| Formula | Method | Remark | Estimated Tauc-plot optical bandgap [eV] |
|---|---|---|---|
| Nb–Pb–O glass (20.7 at.% Nb, 13.8 at.% Pb and 65.5 at.% O) | ML-r²SCAN with HSE06's shift | a learned potential made the glass; this method failed a lab check | 3.86 |
| Zr–La–O glass (31.4 at.% Zr, 2.4 at.% La and 66.3 at.% O) | ML-r²SCAN with HSE06's shift | a learned potential made the glass; this method failed a lab check | 5.10 |
| Hf–Ti–Si–Ta–O glass (19 at.% Hf, 6.2 at.% Ti, 4.6 at.% Si, 3 at.% Ta and 67.2 at.% O) | ML-r²SCAN with HSE06's shift | a learned potential made the glass; this method failed a lab check | 4.40 |
| Zr–Al–Ba–O glass (22.5 at.% Zr, 9.8 at.% Al, 4 at.% Ba and 63.7 at.% O) | ML-r²SCAN with HSE06's shift | a learned potential made the glass; this method failed a lab check | 5.31 |
| ZrInSiTe glass (atomic ratio Zr:In:Si:Te = 28:6:46:20) | ML-r²SCAN with HSE06's shift | a learned potential made the glass; this method failed a lab check | 1.63 |
| amorphous Fe45B27Si21Nb7 oxide | ML-r²SCAN with HSE06's shift | a learned potential made the glass; this method failed a lab check | 4.38 |
| GeSbTeSe glass (atomic ratio Ge:Sb:Te:Se = 9:8:5:78) | ML-r²SCAN with HSE06's shift | a learned potential made the glass; this method failed a lab check | 1.35 |
| GeTeS glass (atomic ratio Ge:Te:S = 12:55:33) | ML-r²SCAN with HSE06's shift | a learned potential made the glass; this method failed a lab check | 0.75 |